Estimated by a model fitted to DFT

crystal & functional & remark & work of separation [J/m^2] \\
\hline
Ta2AlC(0001) (P63/mmc) deposited on zirconium diboride (0001) (P6/mmm) & ML-predicted r²SCAN+rVV10 & - & 8 \\
TiAl(101) on NiSi(111) (MnP structure) & ML-predicted r²SCAN+rVV10 & this method has passed no lab check, and failed one on pairs that react & 3.4 \\
nickel(111) bonded to molybdenum dioxide (100) & ML-predicted r²SCAN+rVV10 & this method has passed no lab check, and failed one on pairs that react & 2.1 \\
P4/mmm CuAu(110) on R-3m RbErS2(0001) & ML-predicted r²SCAN+rVV10 & this method failed a lab check: work of separation & 0.4 \\
SrZn2P2(0001) (P-3m1) deposited on Ba2ZnSb2(110) (Ibam) & ML-predicted r²SCAN+rVV10 & - & 0.6 \\
V3Ge(110) (Pm-3n) deposited on germanium(110) (Fd-3m) & ML-predicted r²SCAN+rVV10 & this method failed a lab check: work of separation & 4.2 \\
niobium diselenide (0001) (P63/mmc) deposited on ruthenium aluminide (100) (Pm-3m) & ML-predicted r²SCAN+rVV10 & - & 2.8 \\
barium metaplumbate (001) (Imma) deposited on copper aluminum oxide (01-12) (R-3m) & ML-predicted r²SCAN+rVV10 & - & 1.6 \\
P63/mmc Hf(10-10) on P63/mmc CuAlO2(11-20) & ML-predicted r²SCAN+rVV10 & this method failed a lab check: work of separation & 2.8 \\
Nb2Se3(10-1) (P21/m) deposited on VNi3(001) (I4/mmm) & ML-predicted r²SCAN+rVV10 & - & 2.1 \\
I4/mcm Co2B(110) on Fm-3m KCl(100) & ML-predicted r²SCAN+rVV10 & this method failed a lab check: work of separation & 0.5 \\
NdCd(100) (Pm-3m) deposited on lanthanum(0001) (P63/mmc) & ML-predicted r²SCAN+rVV10 & - & 1.9 \\
YRh2(111) (Fd-3m) deposited on SiC2N4(111) (Pn-3m) & ML-predicted r²SCAN+rVV10 & this method failed a lab check: work of separation & 2.1 \\
PrMg2(111) (Fd-3m) deposited on TiTc(100) (Pm-3m) & ML-predicted r²SCAN+rVV10 & - & 3.5 \\
F-43m SiC(110) on Pnnm CaCl2(010) & ML-predicted r²SCAN+rVV10 & - & 1.1 \\
ErMg(110) (Pm-3m) deposited on indium(110) (I4/mmm) & ML-predicted r²SCAN+rVV10 & - & 2 \\
Fm-3m Ag(111) on Pm-3m Ba3SnO(100) & ML-predicted r²SCAN+rVV10 & - & 1.5 \\
calcium(111) bonded to Si-ended lanthanum oxyorthosilicate (010) & ML-predicted r²SCAN+rVV10 & this method failed a lab check: a work of adhesion's change between two substrates & 1 \\
PrCd(111) (Pm-3m) deposited on iron(100) (Im-3m) & ML-predicted r²SCAN+rVV10 & - & 2.9 \\
Co2AlSi2(0001) (P-3m1) deposited on yttrium diboride (10-11) (P6/mmm) & ML-predicted r²SCAN+rVV10 & - & 2.5 \\
trititanium aluminide (10-10) (P63/mmc) deposited on diplatinum silicide (101) (I4/mmm) & ML-predicted r²SCAN+rVV10 & - & 3.9 \\
diiron boride (001) (I4/mcm) deposited on Hf3Ge2(100) (P4/mbm) & ML-predicted r²SCAN+rVV10 & - & 4.1 \\
Cu3Au(111) bonded to rhodium silicide (110) & ML-predicted r²SCAN+rVV10 & this method has passed no lab check, and failed one on pairs that react & 2.8 \\
potassium zinc fluoride (110) (Pm-3m) deposited on thulium oxyiodide (001) (P4/nmm) & ML-predicted r²SCAN+rVV10 & - & 0.2 \\